Machine-learned estimates follow: all values approximate what the named method would give, and none is a calculation or measurement. Some random noise has been added.

Q: What is the ML-predicted r2SCAN meta-GGA relaxed work of separation for the Pb (001)/TiO2-terminated SrTiO3 (001) (cubic perovskite structure) stack with 5.8 atoms of nitrogen per square nanometre between the layers (remark: not checked against measurements)? A: 0.50 J/m².
With the ML-predicted r2SCAN+rVV10 functional, the relaxed separation energy per unit area for a layer of Sb (0001) on a substrate of TaN-terminated TaN (11-21) (ε-TaN structure) with oxygen at a coverage of 1.89 ML sandwiched between them (remark: this method has passed no lab check, and failed one on pairs that react) works out to 0.3 J/m².
Note that the ML-predicted r2SCAN+rVV10 work of separation (relaxed separated slabs minus the joined interface, per unit area, with the impurity on its preferred side) for a layer of Co (0001) on a substrate of WO3 (001) (monoclinic tungsten trioxide structure) with a sheet density of 1.3e15 fluorine atoms per cm² sandwiched between them (remark: this method failed a lab check: a work of adhesion's change between two substrates) is 0.2 J/m².
Property: minimum segregation energy (interface minus semiconductor interior, at the most favourable site); system: a substitutional indium atom at the interface of Si (111) with an overlayer of Mo3Ge (remark: an idealized interface); ML-predicted r2SCAN meta-GGA value: -1.5 eV.
For a layer of Au (001) on a substrate of Ta2B (101) (CuAl2 structure) with nitrogen at 7.7 atoms per nm² sandwiched between them (remark: this method has passed no lab check, and failed one on pairs that react), the work of separation (relaxed, with the impurity staying on whichever surface gives the lower energy) expected from ML-predicted r2SCAN+rVV10 is about 1.64 J/m².
